Calculated results with some random noise added

{"compound": "polar orthorhombic HfO2", "system": "La on Hf's site next to Sr on Hf's site", "method": "approximate HSE06", "fixed-charge binding energy (q = -3) [eV]": -0.22}
{"compound": "4H-SiC", "system": "complex of chlorine replacing a carbon atom and a fluorine atom at an interstitial site", "method": "approximate HSE06", "pair binding energy (Cl_C(+2) + F_i(-1) → Cl_C–F_i(+1)) [eV]": 1.73}
{"compound": "wurtzite AlN", "system": "complex of O replacing a N atom and interstitial H", "method": "approximate HSE06", "binding energy (attraction positive) for O_N(+1) + H_i(+1) → O_N–H_i(+2) [eV]": -0.79}
{"compound": "α-quartz SiO2", "system": "H interstitial beside Zr in place of one Si atom", "method": "approximate HSE06", "stabilization energy of the pair in Zr_Si(0) + H_i(+1) → Zr_Si–H_i(+1) [eV]": 0.68}
{"compound": "hexagonal GaN", "system": "nearest-neighbor pair of a P_N substitution and substitutional In on the Ga sublattice", "method": "approximate HSE06", "complex binding energy with E_F at the valence band's top [eV]": 0.23}
{"compound": "Si-I", "system": "single Te atom replacing Si paired with an extra Cl atom between lattice sites at nearest-neighbour distance", "method": "approximate HSE06", "binding energy (Fermi level at mid-gap) [eV]": 0.6}
{"compound": "fluorite CaF2", "system": "V_F defect directly beside the Na_Ca substitutional defect", "method": "approximate HSE06", "charge-conserving binding energy for Na_Ca(0) + v_F(+1) → Na_Ca–v_F(+1) [eV]": 0.5}
{"compound": "zinc-blende GaAs", "system": "Mg at a site normally held by Ga next to Ga substituting for As", "method": "approximate HSE06", "neutral complex dissociation energy [eV]": 1.47}
{"compound": "monoclinic ZrO2", "space_group": "P21/c", "system": "Al_Zr-Mg_Zr pair", "method": "approximate HSE06", "remark": "the host may rearrange around Al_Zr–Mg_Zr(+1); the host may rearrange around Mg_Zr(+1)", "binding energy (positive if they attract) (Al_Zr(0) + Mg_Zr(+1) → Al_Zr–Mg_Zr(+1)) [eV]": 1.1}
{"compound": "hafnon, HfSiO4", "system": "Si atom occupying a Hf site beside an Al_Si substitution", "method": "approximate HSE06", "remark": "Al_Si–Si_Hf can rearrange into a lower defect", "binding energy evaluated at the conduction band's bottom [eV]": -0.1}
{"compound": "C-type Y2O3", "system": "F on O's site next to N on O's site", "method": "approximate HSE06", "binding energy evaluated at the conduction band's bottom [eV]": 0}
{"compound": "bulk hexagonal BN", "system": "B_N substitution next to beryllium in place of one boron atom", "method": "approximate HSE06", "remark": "B_N–Be_B(+3) may not be converged; B_N(+1) may not be converged", "fixed-charge binding energy (q = +3) [eV]": 6.33}
{"compound": "beta-Si3N4", "system": "complex of an Al_Si substitution and a Ti_Si substitution", "method": "approximate HSE06", "energy released by the reaction Al_Si(-1) + Ti_Si(-1) → Al_Si–Ti_Si(-2) [eV]": -0.78}
{"compound": "monoclinic Ga2O3", "system": "nearest-neighbour configuration of Fe substituting for Ga and Hf occupying one Ga site", "method": "approximate HSE06", "binding energy associated with Fe_Ga(-1) + Hf_Ga(+1) → Fe_Ga–Hf_Ga(0) [eV]": 0.93}
{"compound": "A-type La2O3", "system": "one Y atom in place of a host La atom and a single N atom replacing O on neighbouring sites", "method": "approximate HSE06", "remark": "the host may rearrange around N_O–Y_La(+2); the host may rearrange around N_O(+2)", "binding energy (positive if they attract) (N_O(+2) + Y_La(0) → N_O–Y_La(+2)) [eV]": 0.31}
{"compound": "zinc-blende ZnSe", "space_group": "F-43m", "system": "nearest-neighbour pair of the Al-on-Zn substitution and one N atom in place of a host Se atom", "method": "approximate HSE06", "binding energy with pair and constituents neutral [eV]": 3.74}